Task: estimate the ML-DFT (r2SCAN) result for CuRuO₃ (P2/m).
Answer: absorption of a small sphere in water (400 to 700 nm) 16 μm²/μm³

Task: estimate the ML-DFT (r2SCAN) result for Gd2V2Cr2GeMo (P63/mmc).
Answer: absorption of a small sphere in water (400 to 700 nm) 12 μm²/μm³

Q: What does ML-DFT (r2SCAN) give for Zr₅Sc₆VGe₅C₆ (P2/m)?
A: The absorption of a small sphere in water (400 to 700 nm) is 15 μm²/μm³.

Q: What does ML-DFT (r2SCAN) give for CaZn₂In (Pmma)?
A: The absorption of a small sphere in water (400 to 700 nm) is 14 μm²/μm³.